Surrogate-model predictions

We ran surrogate HSE on the Si-Na pair (Si_In–Na_In) in zinc-blende indium phosphide and found that its E_bind (neutral pair from neutral constituents, positive means attraction) is 1.77 eV.